Sr₃Ag₄Si₄ (Immm, orthorhombic) by ML-r²SCAN → ε2^inter(2 eV) 8.0
CaGa₄As₃ (P4/mmm, tetragonal) by ML-r²SCAN → ε2^inter(2 eV) 13.6
Hf₈B₁₁C₄N₉ (P3m1, trigonal) by ML-r²SCAN → ε2^inter(2 eV) 7.5
Ca₂Cu₃BAs₄ (P-4m2, tetragonal) by ML-r²SCAN → ε2^inter(2 eV) 10.8
Mg₃Pd₄Ga (I4/mmm, tetragonal) by ML-r²SCAN → ε2^inter(2 eV) 5.37
In3Pt8Sn (R3m) by ML-r²SCAN → ε2^inter(2 eV) 30.3
Ti₃Rh₂Cu (Cmmm, orthorhombic) by ML-r²SCAN → ε2^inter(2 eV) 13.8
Ti16W7C15 (P6/mmm) by ML-r²SCAN → ε2^inter(2 eV) 22.3
LuGa₂Si₂ (I4/mmm, tetragonal) by ML-r²SCAN → ε2^inter(2 eV) 27.2
Ba₃Nb₂Te₇ (I4/mmm, tetragonal) by ML-r2SCAN+rVV10 → ε2^inter(2 eV) 7.2
SrAgZnSn₂ (I-4m2, tetragonal) by ML-r²SCAN → ε2^inter(2 eV) 18.0
Pd₂CuSn (Pmma, orthorhombic) by ML-r²SCAN → ε2^inter(2 eV) 13.8
MgIr₄Zn₂Ge (P4/mmm, tetragonal) by ML-r²SCAN → ε2^inter(2 eV) 13.5
AsBi₂S (R-3m, rhombohedral) by ML-r²SCAN → ε2^inter(2 eV) 36.5
Sr3Ni4Zn7 (C2/m) by ML-r²SCAN → ε2^inter(2 eV) 15.2
Tm₂Ir₃Ga₉ (Cmcm, orthorhombic) by ML-r²SCAN → ε2^inter(2 eV) 20.0
ScCo₂B₂ (I4/mmm, tetragonal) by ML-r²SCAN → ε2^inter(2 eV) 19.5
Ba4PdGa3 (Pmm2) by ML-r²SCAN → ε2^inter(2 eV) 12.9
Sc₂AsIr₃ (P4/mmm, tetragonal) by ML-r²SCAN → ε2^inter(2 eV) 19.2
Ca₃Au₄Sn₄ (Immm, orthorhombic) by ML-r²SCAN → ε2^inter(2 eV) 15.6
Dy₂ScGe₂ (P4/mbm, tetragonal) by ML-r²SCAN → ε2^inter(2 eV) 16.8
Ba2Pd3Ge4P (P-4m2) by ML-r²SCAN → ε2^inter(2 eV) 12.6
Sc₃Mg₄Ag (P4/mmm, tetragonal) by ML-r²SCAN → ε2^inter(2 eV) 14.3
Y₂Cu₂Ga (Immm, orthorhombic) by ML-r²SCAN → ε2^inter(2 eV) 13.3